Si0.79B0.13Y0.08O0.517N0.919 glass by ML-r²SCAN (remark: a learned potential made the glass) -> static dielectric constant ε0 8
68.9SiO2–13Al2O3–18.1CaO glass (mol%) by ML-r²SCAN (remark: a learned potential made the glass) -> static dielectric constant ε0 6.0
amorphous Si79B11Mg10 oxide by ML-r²SCAN (remark: a learned potential made the glass) -> static dielectric constant ε0 4.2
amorphous La84Sr16 oxide by ML-r²SCAN (remark: a learned potential made the glass) -> static dielectric constant ε0 24
Si58B15C14N13 glass (density 2.788 g/cm³) by ML-r²SCAN (remark: a learned potential made the glass) -> static dielectric constant ε0 18
Si66H25N9 glass (density 2.154 g/cm³) by ML-r²SCAN (remark: a learned potential made the glass) -> static dielectric constant ε0 13
Si0.91Ca0.09O0.839N0.714 glass by ML-r²SCAN (remark: a learned potential made the glass) -> static dielectric constant ε0 6.9
Sr55N27H18 glass (density 2.491 g/cm³) by ML-r²SCAN (remark: a learned potential made the glass) -> static dielectric constant ε0 15